Within ML-r²SCAN, rhombohedral Ag12ZnAl6 (#148) is found to have an interband ε2 (2 eV) of 16.

trigonal TiMn3Nb2N2 (#156) was studied in ML-r²SCAN, where its interband ε2 (2 eV) equals 25.